Crystal & Symmetry & System & Functional & Remark & Result \\
\hline
Pa$_{2}$Co$_{6}$B & Fm-3m, no. 225 & (111) surface & ML-r2SCAN & - & surface energy 1.95 J/m² \\
β-Ga2O3/β-Al0.25Ga1.75O3 on β-In0.5Ga1.5O3(−201) & - & - & an ML model of a dielectric-dependent hybrid + spin-orbit coupling & this method failed a lab check & electron barrier from the first layer into the second 0.17 eV \\
SrSnV2O8 & C2/c & - & ML-r2SCAN & - & mean electron mass 3.6 electron masses \\
Ac$_{7}$BiO$_{12}$ & C2/c, no. 15 & - & ML-r2SCAN & - & static permittivity 23.9 \\
bismuth orthoniobate (BiNbO$_{4}$) & Pnna, no. 52 & point defect Cr$_{Nb}$ & an ML model of the study of a defect (r2SCAN, against HSE06's band edges) & further charges may be stable & defect's formation energy in mid-gap, under the growth that favours it 0.26 eV \\
BaCaSi & Pnma, no. 62 & point defect Y$_{Ca}$ & ML-r2SCAN with HSE06 band edges & further charges may be stable & transition level above valence band (+1/0) 0.61 eV \\
MgMoN$_{2}$ & Pna2$_{1}$, no. 33 & - & ML-PBEsol & - & energy of formation -0.67 eV per atom \\
In$_{2}$Ga$_{4}$Sn & Cmmm, no. 65 & (120) surface & ML-r2SCAN & - & surface energy 0.41 J/m² \\
Pm-3m ScPt3(100) on Pnma GeSe(100) & - & - & ML-r2SCAN+rVV10 with HSE06 band edges & this method failed a lab check & electron barrier 0.50 eV \\
iridium (Ir) & Fm-3m, no. 225 & dilute Cu impurity & ML-r2SCAN & - & heat of solution from its element 0.48 eV \\
SrZn2RhO6 & P21/c & (010) surface, from the bulk band edges & ML-HSE06 & - & ionization potential 6.54 eV \\
film of VZn$_{3}$ on InGaP$_{2}$(001) & - & - & ML-r2SCAN with HSE06 band edges & this method failed a lab check & electron barrier 0.85 eV \\
CdV$_{2}$(As$_{2}$O$_{7}$)$_{2}$ & P-1, no. 2 & - & ML-r2SCAN+U & - & energy of formation -1.70 eV per atom \\
YMgO & P-62m, no. 189 & (11-21) surface & an ML model of the study of adsorption in HSE06+D4 (starting from r2SCAN's structures) & - & adsorption energy of CH3 by HSE06+D4 -0.28 eV \\
amorphous Zr91Mg9 oxynitride with 50% N & - & - & ML-r2SCAN+rVV10 & a learned potential made the glass & density 5.42 g/cm³ \\
CrNi2Ir & P3121 & - & ML-r2SCAN & - & plasma frequency 2.77 eV \\